# Estimates from a network trained on simulations (not calculations)

[ML-r²SCAN + SOC] Rb2Sb4S7 (space group C2/c): valence spin splitting = 0.0 meV